Estimates, from a fitted model

In K₀.₇Cs₀.₃Cl the ML-estimated highest optical mode frequency is 160 cm⁻¹ at room temperature. In Nd₂Ni₄S₃O₁₃ the ML-estimated highest optical mode frequency is 1100 cm⁻¹ at room temperature. In Sr₃Si₃O the ML-estimated highest optical mode frequency is 530 cm⁻¹ at room temperature. In NbCuAs₂Se₆ the ML-estimated highest optical mode frequency is 270 cm⁻¹ at room temperature. In Al₃TbAs₄O₁₂ [R32] the ML-estimated highest optical mode frequency is 960 cm⁻¹ at room temperature. In TlAg(PO3)2 the ML-estimated highest optical mode frequency is 1200 cm⁻¹ at room temperature. In Cs2PdBr4 the ML-estimated highest optical mode frequency is 240 cm⁻¹ at room temperature.